Machine-learning estimates for materials that may not exist

1. Ti5GeSi2 (#63), (151) slab: an ML model of the study of adsorption in HSE06+D4 (starting from r²SCAN's structures) HSE06+D4 adsorption energy of nitrogen -3.08 eV
2. β-Al0.75In0.25GaO3/β-Al0.75In0.5Ga0.75O3 heterojunction, strained to β-Al1.25In0.25Ga0.5O3 (−201): an ML model of a dielectric-dependent hybrid + spin-orbit coupling (remark: this method failed a lab check) valence band step from the second layer to the first layer -0.27 eV
3. In7GaAs8 (indium gallium arsenide) (#216), vacant arsenic site, under the most favorable growth conditions for the defect: ML-r²SCAN+rVV10 with HSE06 band edges (remark: further charges may be stable) ΔH_f (E_F = E_VBM + E_g/2) 1.54 eV
4. Mg2CuO3 (magnesium copper oxide) (#15): ML-r2SCAN meta-GGA ε_s 11.6
5. intermetallic Y2Pt4CuAl3 (#115): ML-r2SCAN meta-GGA predicted electronic band gap 0.00 eV
6. KY2HoO5 (potassium yttrium holmium oxide) (#166): ML-r2SCAN meta-GGA Tr(κ_L)/3 of the isotopically pure material at 300 K (BTE, r2SCAN functional) 6.5 W/(m·K)
7. Al2O3–Co3V interface: ML-r2SCAN meta-GGA (remark: a learned potential made the glass) rigid work of separation 2.02 J/m2
8. BaSc2Sn4O12 (#2), barium vacancy diffusion, ion charge: 2, path: the easiest: ML-HSE06 on a learned potential's paths migration barrier 1.94 eV
9. PbLi2GeO4 (#121): ML-r2SCAN meta-GGA conduction-band effective mass 0.68 m0
10. intermetallic V3WIr4 (#47), (001) slab: ML-r2SCAN meta-GGA workfunction 4.76 eV
11. P8Te3 (#166), (10-11) slab: ML-r²SCAN+rVV10 specific surface energy 0.35 J/m2
12. GaN channel with an In0.7La0.3O1.5 dielectric: ML-r²SCAN with hybrid band edges (remark: a learned potential made the glass; this method failed a lab check) electron injection barrier -0.84 eV
13. Ga2SiTe (#122), (110) slab: ML-RPBE E_ad of H using RPBE -0.07 eV
14. VB (010)/CaMoO4 (001) contact: ML-r²SCAN+rVV10 with HSE06 band edges (remark: this method failed a lab check) Schottky barrier to the conduction band 0.50 eV
15. Sr2Ca3O5 (strontium calcium oxide) (#66): ML-r2SCAN meta-GGA rigidity modulus 67 GPa
16. Rb2CoSe3 (rubidium cobalt selenide) (#62): ML-r2SCAN meta-GGA predicted electronic band gap 0.49 eV